Neural-network predictions for real and hypothetical materials.

Task: estimate the ML-r²SCAN result for KInRuO₄ in Cc.
Answer: hydrostatic d coefficient magnitude 5.53 pC/N

Q: What does ML-r²SCAN give for Ag₂In₂TeS₃ in C2?
A: The hydrostatic d coefficient magnitude is 0.59 pC/N.

Task: estimate the ML-r²SCAN result for CaAg₂SiSe₂S₂ in C2.
Answer: hydrostatic d coefficient magnitude 4.59 pC/N

Q: What does ML-r²SCAN+rVV10 and r²SCAN give for HgCd₂TeS₂ in Cmc2₁?
A: The hydrostatic d coefficient magnitude is 0.89 pC/N.

Task: estimate the ML-r²SCAN result for MnNb2O6 in Cc.
Answer: hydrostatic d coefficient magnitude 7.15 pC/N

Task: estimate the ML-r²SCAN+rVV10 and r²SCAN result for HgBe₂SeS₂ in Cmc2₁.
Answer: hydrostatic d coefficient magnitude 0.83 pC/N

Q: What does ML-r²SCAN+U and HSE06 give for Sr₂CrGaO₆ in P1?
A: The hydrostatic d coefficient magnitude is 9.59 pC/N.

Q: What does ML-r²SCAN+rVV10 and r²SCAN give for Rb2SrCdSbP in P21?
A: The hydrostatic d coefficient magnitude is 1.39 pC/N.

Task: estimate the ML-r²SCAN result for RaZnOSe in P63mc.
Answer: hydrostatic d coefficient magnitude 1.56 pC/N

Task: estimate the ML-r²SCAN result for LiNbO₃ in R3c.
Answer: hydrostatic d coefficient magnitude 10.04 pC/N

Task: estimate the ML-r²SCAN+U and HSE06 result for MnMoH₁₀C₈O₁₅ in C2.
Answer: hydrostatic d coefficient magnitude 3.37 pC/N

Task: estimate the ML-r²SCAN result for Sm₂Be₂GeO₇ in P4̄2₁m.
Answer: hydrostatic d coefficient magnitude 0.00 pC/N